# A fitted model's guesses (not simulated directly)

ML-r2SCAN+rVV10 predicts that melt-quenched amorphous 59Y₂O₃·41Bi₂O₃ (remark: a learned potential made the glass) has a Young's modulus of 71 GPa.
ML-r2SCAN predicts that Nb₂OsPdSn₂ in I-42d has a bulk modulus K of 168 GPa.
ML-r2SCAN with HSE06 band edges gives TiPt3 on 4H-SiC(0001) (remark: this method failed a lab check) an electron barrier height of 1.88 eV.
ML-PBEsol predicts that Al3Hg in Pm-3m has a bulk modulus K of 78 GPa.
ML-r2SCAN gives Ge₃LaMnN₈Sc in P-1 a predicted electronic band gap of 0.96 eV.
ML-r2SCAN+rVV10 predicts that KScOTe in P4/nmm has a modulus of rigidity of 20.8 GPa.
ML-r2SCAN+rVV10 gives Cs₂F₄I₂Pt in I4/mmm a hole effective mass mh* of 1.63 m_0.
ML-r2SCAN gives BaCuGe(131) in Cmcm a work function φ of 2.80 eV.
ML-HSE06 predicts that AgF₃Pd in P-3m1 has a clamped-ion dielectric permittivity ε(∞) of 3.31.
ML-DD-r2SCANH with spin-orbit coupling predicts that La₂MgO₁₀Sn₃ in P-1 has a predicted electronic band gap of 5.26 eV.
ML-r2SCAN gives Ga₆GeRb(10-12) in P-3m1 an E_surf of 0.61 J/m².
ML-r2SCAN predicts that CHfSeTi(0001) in P-6m2 has a work function φ of 5.17 eV.